* TaRb3TeSe3(11-20) slab (R3m): ML-r2SCAN+rVV10 surface energy per unit area 0.25 J/m^2
* LaSnW2 (P4/nmm), (001) surface: ML-r2SCAN+rVV10 surface energy per unit area 0.63 J/m^2